## Ti2AlN/GaN(10-10) Schottky junction
ML-r²SCAN with HSE06 band edges results
remark: this method failed a lab check
hole injection barrier: 2.54 eV

## Co2NiIr in Cmcm
ML-r²SCAN results
wavelength of the dip in reflectivity: 546 nm